PbTiO3/PbHf0.25Ti0.75O3 on Ba0.5Sr0.5Hf0.25Sn0.75O3(001)
functional: an ML model of a dielectric-dependent hybrid with spin–orbit coupling
remark: this method failed a lab check
CBM of PbHf0.25Ti0.75O3 relative to PbTiO3: 0.07 eV

Sr0.5Ca0.5Hf0.25Sn0.75O3–SrTiO3 heterointerface (substrate: LaScO3(001))
functional: an ML model of a dielectric-dependent hybrid with spin–orbit coupling
remark: this method failed a lab check
CBM of SrTiO3 relative to Sr0.5Ca0.5Hf0.25Sn0.75O3: -0.97 eV

PbHf0.5Ge0.5O3/CaSnO3 on AgTaO3(001)
functional: an ML model of a dielectric-dependent hybrid with spin–orbit coupling
remark: this method failed a lab check
CBM of CaSnO3 relative to PbHf0.5Ge0.5O3: 0.35 eV

β-(InxGa1−x)2O3 (x = 0.125)–β-AlxIn1−xGaO3 (x = 0.5) heterointerface (substrate: β-In0.25Ga1.75O3(−201))
functional: an ML model of a dielectric-dependent hybrid with spin–orbit coupling
remark: this method failed a lab check
CBM of β-Al0.5In0.5GaO3 relative to β-In0.25Ga1.75O3: 0.21 eV

β-Al1.25In0.25Ga0.5O3–β-Al0.75In0.5Ga0.75O3 heterointerface (substrate: β-Al0.75In0.5Ga0.75O3(001))
functional: an ML model of a dielectric-dependent hybrid with spin–orbit coupling
remark: this method failed a lab check
CBM of β-Al0.75In0.5Ga0.75O3 relative to β-Al1.25In0.25Ga0.5O3: -0.52 eV

NaTaxNb1−xO3 (x = 0.25)–SrHfO3 heterointerface (substrate: KNbO3(001))
functional: an ML model of a dielectric-dependent hybrid with spin–orbit coupling
remark: this method failed a lab check
CBM of SrHfO3 relative to NaTa0.25Nb0.75O3: 2.64 eV

SrZrxGe1−xO3 (x = 0.25)–CaSnO3 heterointerface (substrate: LSAT(001))
functional: an ML model of a dielectric-dependent hybrid with spin–orbit coupling
remark: this method failed a lab check
CBM of CaSnO3 relative to SrZr0.25Ge0.75O3: -0.23 eV

CaxPb1−xTiO3 (x = 0.5)–BaxPb1−xTiO3 (x = 0.5) heterointerface (substrate: AgTaO3(001))
functional: an ML model of a dielectric-dependent hybrid with spin–orbit coupling
remark: this method failed a lab check
CBM of Ba0.5Pb0.5TiO3 relative to Ca0.5Pb0.5TiO3: -0.17 eV

LaScO3/SrSnO3 on SrTiO3(001)
functional: an ML model of a dielectric-dependent hybrid with spin–orbit coupling
remark: this method failed a lab check
CBM of SrSnO3 relative to LaScO3: -2.39 eV

BaSnxGe1−xO3 (x = 0.5)–LaScO3 heterointerface (substrate: SrZr0.5Ti0.5O3(001))
functional: an ML model of a dielectric-dependent hybrid with spin–orbit coupling
remark: this method failed a lab check
CBM of LaScO3 relative to BaSn0.5Ge0.5O3: 3.95 eV

β-In0.25Ga1.75O3/β-Al0.25In0.5Ga1.25O3 on β-Ga2O3(001)
functional: an ML model of a dielectric-dependent hybrid with spin–orbit coupling
remark: this method failed a lab check
CBM of β-Al0.25In0.5Ga1.25O3 relative to β-In0.25Ga1.75O3: -0.04 eV

β-Al1.25In0.25Ga0.5O3–β-(AlxGa1−x)2O3 (x = 0.75) heterointerface (substrate: β-Ga2O3(001))
functional: an ML model of a dielectric-dependent hybrid with spin–orbit coupling
remark: this method failed a lab check
CBM of β-Al1.5Ga0.5O3 relative to β-Al1.25In0.25Ga0.5O3: 0.60 eV

NaSbO3–PbTixGe1−xO3 (x = 0.25) heterointerface (substrate: KNb0.5Sb0.5O3(001))
functional: an ML model of a dielectric-dependent hybrid with spin–orbit coupling
remark: this method failed a lab check
CBM of PbTi0.25Ge0.75O3 relative to NaSbO3: 1.16 eV

PbHfxSn1−xO3 (x = 0.25)–SrZrxHf1−xO3 (x = 0.75) heterointerface (substrate: SrZr0.75Sn0.25O3(001))
functional: an ML model of a dielectric-dependent hybrid with spin–orbit coupling
remark: this method failed a lab check
CBM of SrZr0.75Hf0.25O3 relative to PbHf0.25Sn0.75O3: 1.51 eV

β-Al1.5In0.25Ga0.25O3–β-Al1.25In0.5Ga0.25O3 heterointerface (substrate: β-Al0.25In0.5Ga1.25O3(010))
functional: an ML model of a dielectric-dependent hybrid with spin–orbit coupling
remark: this method failed a lab check
CBM of β-Al1.25In0.5Ga0.25O3 relative to β-Al1.5In0.25Ga0.25O3: -0.47 eV

β-Al0.75Ga1.25O3/β-Al1.5Ga0.5O3 on β-Ga2O3(010)
functional: an ML model of a dielectric-dependent hybrid with spin–orbit coupling
remark: this method failed a lab check
CBM of β-Al1.5Ga0.5O3 relative to β-Al0.75Ga1.25O3: 0.69 eV

β-Al0.75Ga1.25O3/β-AlIn0.5Ga0.5O3 on β-Al0.75In0.25GaO3(−201)
functional: an ML model of a dielectric-dependent hybrid with spin–orbit coupling
remark: this method failed a lab check
CBM of β-AlIn0.5Ga0.5O3 relative to β-Al0.75Ga1.25O3: -0.25 eV

LaScO3/Y0.5Bi0.5Ga0.25Sc0.75S3 on La0.5Bi0.5LuO3(001)
functional: an ML model of a dielectric-dependent hybrid with spin–orbit coupling
remark: this method failed a lab check
CBM of Y0.5Bi0.5Ga0.25Sc0.75S3 relative to LaScO3: -2.02 eV

CaZrxGe1−xO3 (x = 0.5)–PbZrxTi1−xO3 (x = 0.25) heterointerface (substrate: AgTa0.25Sb0.75O3(001))
functional: an ML model of a dielectric-dependent hybrid with spin–orbit coupling
remark: this method failed a lab check
CBM of PbZr0.25Ti0.75O3 relative to CaZr0.5Ge0.5O3: -2.56 eV

β-Ga2O3–β-(AlxGa1−x)2O3 (x = 0.75) heterointerface (substrate: β-Ga2O3(001))
functional: an ML model of a dielectric-dependent hybrid with spin–orbit coupling
remark: this method failed a lab check
CBM of β-Al1.5Ga0.5O3 relative to β-Ga2O3: 1.26 eV

LaAlO3/BiAl0.25Sc0.75O3 on Ba0.5Sr0.5TiO3(001)
functional: an ML model of a dielectric-dependent hybrid with spin–orbit coupling
remark: this method failed a lab check
CBM of BiAl0.25Sc0.75O3 relative to LaAlO3: -1.01 eV

β-Al0.75In0.5Ga0.75O3/β-Al1.25In0.25Ga0.5O3 on β-Al0.5Ga1.5O3(−201)
functional: an ML model of a dielectric-dependent hybrid with spin–orbit coupling
remark: this method failed a lab check
CBM of β-Al1.25In0.25Ga0.5O3 relative to β-Al0.75In0.5Ga0.75O3: 0.61 eV

K0.5Na0.5Ta0.75Nb0.25O3–NaNbxSb1−xO3 (x = 0.75) heterointerface (substrate: LaAl0.5Lu0.5O3(001))
functional: an ML model of a dielectric-dependent hybrid with spin–orbit coupling
remark: this method failed a lab check
CBM of NaNb0.75Sb0.25O3 relative to K0.5Na0.5Ta0.75Nb0.25O3: -0.17 eV

β-(InxGa1−x)2O3 (x = 0.125)–β-Al1.25In0.25Ga0.5O3 heterointerface (substrate: β-Al0.25Ga1.75O3(010))
functional: an ML model of a dielectric-dependent hybrid with spin–orbit coupling
remark: this method failed a lab check
CBM of β-Al1.25In0.25Ga0.5O3 relative to β-In0.25Ga1.75O3: 1.00 eV